Output of a DFT surrogate for known or invented materials:

Q: What does ML-DFT (r2SCAN) give for LuO3H3 [No. 148]?
A: The B0 is 66 GPa.

Q: What does ML-DFT (r2SCAN) give for BeSi4S9 [P42/mnm]?
A: The directionally averaged lattice thermal conductivity κl at 300 K for a monoisotopic composition (Peierls–Boltzmann equation, r2SCAN) is 5.1 W/m·K.

Q: What does ML-RPBE give for the (10-14) surface of HfTiN2 [R-3m]?
A: The RPBE adsorption energy of H is -0.22 eV.

Q: What does ML-DFT (r2SCAN) give for a (010)-oriented TlAsS4 surface [No. 14] (from the bulk band edges)?
A: The ionization potential (IP) is 6.00 eV.

Task: estimate the ML-r²SCAN and HSE06 result for ScCuCsF6 [No. 62].
Answer: static relative permittivity 8.3

Q: What does ML-DFT (r2SCAN) give for TiBN2 [No. 26]?
A: The resistivity ρ at 300 K is 33.8 μΩ cm.

Q: What does ML-DFT (r2SCAN) give for a (201)-oriented Ti2Y2N3 surface [No. 12]?
A: The surface energy σ is 1.72 J/m^2.

Q: What does ML-hybrid DFT (HSE06) give for Nd2SrTe4 [No. 225] (remark: 4f levels left out)?
A: The predicted energy gap is 1.64 eV.